Neural-network predictions for real and hypothetical materials (not calculations).

ML-r2SCAN+U predicts that the (001) surface of Ba3LuScO7 (Pnma) (from the bulk band edges) has an ionization potential of 3.76 eV.
ML-DFT-HSE06 predicts that a (110)-oriented TiHfPb2O6 surface (P4mm, no. 99) (from the bulk band edges) has an ionization potential of 5.96 eV.
ML-DFT-HSE06 predicts that a (011)-oriented Co6Mg3Si3TeO21 surface (P1, no. 1) (from the bulk band edges) has an ionization potential of 8.29 eV.
ML-DFT-HSE06 predicts that a (100)-oriented CuNa2P surface (Pnma, no. 62) (from the bulk band edges) has an ionization potential of 2.65 eV.
ML-r2SCAN+rVV10 predicts that the (010) face of rubidium trisulfide (Rb2S3) (Cmc21, no. 36) (from the bulk band edges) has an ionization potential of 3.66 eV.
ML-r2SCAN+U predicts that the (001) surface of MgCrSF5 (P1) (from the bulk band edges) has an ionization potential of 7.22 eV.
ML-DFT-r2SCAN predicts that a (0001)-oriented Cr2IrTlO8 surface (P-3m1, no. 164) (from the bulk band edges) has an ionization potential of 5.45 eV.
ML-DFT-r2SCAN predicts that a (10-1)-oriented VSr2N3 surface (C2/c, no. 15) (from the bulk band edges) has an ionization potential of 2.66 eV.